- Ag-Zn-In compound AgZnIn2 (space group P6mm): ML-r2SCAN predicted band-gap energy 0.00 eV
- strontium molybdate (SrMoO4) (space group I41/a), Mo_{i} defect: ML-r2SCAN with HSE06 band edges (remark: further charges may be stable) charge-state transition level (+1/0) referenced to the VBM 3.96 eV